A fitted model's guesses for possibly hypothetical materials (not calculations).

monolayer GaS on Pt(100)
functional: ML-r2SCAN+rVV10
ideal work of separation (unrelaxed): 1.28 J m⁻²

monolayer MoSi2N4 contacted by Mo (110)
functional: ML-r2SCAN+rVV10
ideal work of separation (unrelaxed): 0.87 J m⁻²

monolayer ZrSe2 contacted by Cu3Au (111)
functional: ML-r2SCAN+rVV10
ideal work of separation (unrelaxed): 0.89 J m⁻²

monolayer ZrS3 contacted by TiS2
functional: ML-r2SCAN+rVV10
ideal work of separation (unrelaxed): 0.27 J m⁻²

monolayer BiOBr on NiSi2(110)
functional: ML-r2SCAN+rVV10
ideal work of separation (unrelaxed): 0.29 J m⁻²

monolayer PtS2 on Rh(100)
functional: ML-r2SCAN+rVV10
ideal work of separation (unrelaxed): 2.17 J m⁻²

monolayer MoSSe (Se side down) on Mo(110)
functional: ML-r2SCAN+rVV10
ideal work of separation (unrelaxed): 1.60 J m⁻²

monolayer BiOCl on Ir(100)
functional: ML-r2SCAN+rVV10
ideal work of separation (unrelaxed): 0.69 J m⁻²

monolayer SnSe on Zn(0001)
functional: ML-r2SCAN+rVV10
ideal work of separation (unrelaxed): 0.59 J m⁻²

monolayer PtTe2 on NiSi2(111)
functional: ML-r2SCAN+rVV10
ideal work of separation (unrelaxed): 0.76 J m⁻²

monolayer ZrNCl contacted by Cd (0001)
functional: ML-r2SCAN+rVV10
ideal work of separation (unrelaxed): 0.36 J m⁻²

monolayer MoSi2N4 contacted by Ag (100)
functional: ML-r2SCAN+rVV10
ideal work of separation (unrelaxed): 0.43 J m⁻²

monolayer SnS2 contacted by Ru (10-11)
functional: ML-r2SCAN+rVV10
ideal work of separation (unrelaxed): 7.18 J m⁻²

monolayer arsenene on TiTe2
functional: ML-r2SCAN+rVV10
ideal work of separation (unrelaxed): 0.25 J m⁻²

monolayer MoS2 contacted by Cd (10-10)
functional: ML-r2SCAN+rVV10
ideal work of separation (unrelaxed): 0.44 J m⁻²

monolayer SnO on Cu(110)
functional: ML-r2SCAN+rVV10
ideal work of separation (unrelaxed): 1.23 J m⁻²

monolayer ZrSe2 contacted by Hf (0001)
functional: ML-r2SCAN+rVV10
ideal work of separation (unrelaxed): 2.40 J m⁻²

monolayer MoSi2N4 contacted by IrO2 (110)
functional: ML-r2SCAN+rVV10
ideal work of separation (unrelaxed): 0.51 J m⁻²

monolayer BiOI on 1T-TaS2
functional: ML-r2SCAN+rVV10
ideal work of separation (unrelaxed): 0.25 J m⁻²

monolayer WSSe (S side down) contacted by Al (110)
functional: ML-r2SCAN+rVV10
ideal work of separation (unrelaxed): 0.59 J m⁻²

monolayer MoSi2N4 on PdBi2
functional: ML-r2SCAN+rVV10
ideal work of separation (unrelaxed): 0.31 J m⁻²

monolayer GeSe contacted by ZrSiTe
functional: ML-r2SCAN+rVV10
ideal work of separation (unrelaxed): 0.33 J m⁻²

monolayer Sb2Te3 contacted by Rh (110)
functional: ML-r2SCAN+rVV10
ideal work of separation (unrelaxed): 3.36 J m⁻²

monolayer phosphorene on Co(0001)
functional: ML-r2SCAN+rVV10
ideal work of separation (unrelaxed): 3.27 J m⁻²